Neural-network predictions for possibly hypothetical materials (not first-principles results).

Task: estimate the ML-r2SCAN shifted to the HSE06 gap + spin-orbit coupling result for scandium gallium chloride (Sc5Ga3Cl12) (space group No. 167).
Answer: refractive index at 589 nm 2.34

Q: What does ML-r2SCAN+rVV10 shifted to the HSE06 gap give for barium iron selenide (Ba2FeSe3) (space group No. 62)?
A: The refractive index at 589 nm is 2.53.

Q: What does ML-r2SCAN+rVV10 shifted to the HSE06 gap give for C18H12N2NiO2 (space group P21/c)?
A: The refractive index at 589 nm is 2.12.

Task: estimate the ML-r2SCAN shifted to the HSE06 gap result for sodium thallium aluminum fluoride (Na2TlAl3F12) (space group No. 166).
Answer: refractive index at 589 nm 1.49

Task: estimate the ML-r2SCAN shifted to the HSE06 gap result for Ac6La4Ag10P10O45 (space group No. 1).
Answer: refractive index at 589 nm 1.85

Q: What does ML-r2SCAN shifted to the HSE06 gap give for barium lanthanum niobium oxide (Ba2LaNb3O11) (space group No. 14)?
A: The refractive index at 589 nm is 2.20.

Q: What does ML-r2SCAN+rVV10 shifted to the HSE06 gap give for calcium cadmium antimonide (CaCd2Sb2) (space group No. 164)?
A: The refractive index at 589 nm is 4.59.

Q: What does ML-r2SCAN shifted to the HSE06 gap + spin-orbit coupling give for Sr2LaSbO6 (space group No. 14)?
A: The refractive index at 589 nm is 1.93.

Task: estimate the ML-r2SCAN+rVV10 shifted to the HSE06 gap result for rubidium mercury selenide (Rb2Hg3Se4) (space group No. 15).
Answer: refractive index at 589 nm 2.79

Task: estimate the ML-r2SCAN+rVV10 shifted to the HSE06 gap result for C15H13IN2OS (space group No. 2).
Answer: refractive index at 589 nm 1.98

Q: What does ML-r2SCAN+rVV10 shifted to the HSE06 gap give for Li7H3Br3O2 (space group No. 14)?
A: The refractive index at 589 nm is 1.68.

Q: What does ML-r2SCAN+rVV10 shifted to the HSE06 gap give for PInSn2S5 (space group Cmc21)?
A: The refractive index at 589 nm is 3.55.

Q: What does ML-r2SCAN+rVV10 shifted to the HSE06 gap give for Cd2SiTe4 (space group No. 121)?
A: The refractive index at 589 nm is 3.16.

Q: What does ML-r2SCAN shifted to the HSE06 gap give for perovskite CaTaO2N?
A: The refractive index at 589 nm is 2.67.

Q: What does ML-r2SCAN+U shifted to the HSE06 gap give for GaTaVO6 (space group P42nm)?
A: The refractive index at 589 nm is 2.33.

Task: estimate the ML-r2SCAN shifted to the HSE06 gap result for barium titanium oxide (Ba3Ti2O7) (space group No. 139).
Answer: refractive index at 589 nm 2.26

Q: What does ML-r2SCAN shifted to the HSE06 gap give for francium technetium oxide (Fr3TcO3) (space group No. 63)?
A: The refractive index at 589 nm is 2.02.

Q: What does ML-r2SCAN shifted to the HSE06 gap give for Cs2Rb4Tl3In3O12 (space group No. 2)?
A: The refractive index at 589 nm is 2.05.

Q: What does ML-r2SCAN shifted to the HSE06 gap + spin-orbit coupling give for lithium bismuth tin sulfide (LiBiSnS3) (space group No. 11)?
A: The refractive index at 589 nm is 4.15.

Task: estimate the ML-r2SCAN+U shifted to the HSE06 gap result for nickel tungsten oxide (NiWO4) (space group No. 63).
Answer: refractive index at 589 nm 2.05

Q: What does ML-r2SCAN+rVV10 shifted to the HSE06 gap give for Si28H32NiP2S2 (space group No. 2)?
A: The refractive index at 589 nm is 2.56.

Task: estimate the ML-r2SCAN shifted to the HSE06 gap result for Ca3Sc2O5Te (space group No. 166).
Answer: refractive index at 589 nm 2.29

Q: What does ML-r2SCAN+rVV10 shifted to the HSE06 gap give for strontium calcium antimonide (Sr2CaSb2) (space group No. 39)?
A: The refractive index at 589 nm is 3.76.

Q: What does ML-r2SCAN shifted to the HSE06 gap give for Cs2Sr3TeO13 (space group No. 127)?
A: The refractive index at 589 nm is 1.77.

Task: estimate the ML-r2SCAN shifted to the HSE06 gap result for KNaGa6Se4O12F12 (space group P1).
Answer: refractive index at 589 nm 1.65

Q: What does ML-r2SCAN+rVV10 shifted to the HSE06 gap give for Fr2Na2SeS (space group No. 38)?
A: The refractive index at 589 nm is 2.11.

Task: estimate the ML model of an independent-particle absorption spectrum (r2SCAN, shifted to HSE06's gap) result for Sc2WO6 (space group P42/mnm).
Answer: refractive index at 589 nm 2.26

Task: estimate the ML-r2SCAN shifted to the HSE06 gap result for francium gallium fluoride (Fr3GaF6) (space group No. 225).
Answer: refractive index at 589 nm 1.55

Q: What does ML-r2SCAN shifted to the HSE06 gap give for Rb2GdVHWO8 (space group No. 2)?
A: The refractive index at 589 nm is 1.89.

Task: estimate the ML-r2SCAN+U shifted to the HSE06 gap result for strontium manganese cadmium oxide (Sr2Mn21Cd6O42) (space group No. 146).
Answer: refractive index at 589 nm 2.80

Task: estimate the ML-r2SCAN shifted to the HSE06 gap result for cadmium tin fluoride (Cd2SnF8) (space group No. 121).
Answer: refractive index at 589 nm 1.52

Q: What does ML-r2SCAN shifted to the HSE06 gap give for Ca2MgCuGe2Te6Se2 (space group No. 2)?
A: The refractive index at 589 nm is 3.01.